{"formula": "Zr2SiC", "sg": "R-3m", "xc": "ML-r2SCAN", "estimated band gap [eV]": 0.00}
{"formula": "ZnHgTe2", "sg": "I-42d", "case": "(110) surface", "xc": "ML-r2SCAN+rVV10", "surface energy [J/m²]": 0.34}
{"formula": "Mg8Mn3O11(01-15) surface", "sg": "R-3m", "xc": "ML-r2SCAN+U", "ionization potential [eV]": 3.68}
{"formula": "Ga8Tl3", "sg": "C2/m", "xc": "ML-r2SCAN", "shear modulus [GPa]": 8.0}